Machine-learning estimates, not calculations

According to estimated HSE06, the nearest-neighbour pair of a single P atom replacing Si and Cl on the Si sublattice in 4H-SiC (remark: shallow levels aren't counted) has a E_C − ε(-1/-2) of 0.05 eV. According to surrogate HSE06, the Li_In-H_i complex in InGaZnO4 (P2/m) (an ordered alloy) (remark: shallow levels aren't counted) has a +1/0 thermodynamic level below the CBM of 2.59 eV. According to ML-estimated HSE06, C on Hf's site next to Te on O's site in HfZrO4 (Pc) (an ordered alloy) (remark: shallow levels aren't counted) has a E_C − ε(-2/-4) of 0.61 eV. According to estimated HSE06, substitutional O on the As site next to Li on the Ga sublattice in zinc-blende GaAs (F-43m) (remark: shallow levels aren't counted) has a depth of the 0/-1 level below the CBM of 1.29 eV. According to surrogate HSE06, a Si_Al substitution next to interstitial Co in θ-Al2O3 (remark: shallow levels aren't counted) has a 0/-1 transition level relative to the CBM (downward) of 0.18 eV. According to surrogate HSE06, substitutional C on the La site immediately neighbouring an interstitial Na atom in A-La2O3 (remark: shallow levels aren't counted) has a CBM-referenced depth of ε(-5/-6) of 0.1 eV. According to ML-estimated HSE06, the Mn interstitial neighboring the vanadium interstitial in Si (remark: shallow levels aren't counted) has a (0/+) charge transition level below the CBM of 0.35 eV. According to estimated HSE06, the Bi-on-C substitution and Sn on the C sublattice on neighbouring sites in cubic diamond (C) (remark: shallow levels aren't counted) has a transition level below conduction band (+1/0) of 2.29 eV.